Machine-learning estimates, not calculations

monoclinic HfO2 [P21/c], O on Hf's site next to Y on Hf's site by estimated HSE06 → binding energy of the complex (energy cost of separating the pair) for Fermi level at the host's own trapped hole's level 0.8 eV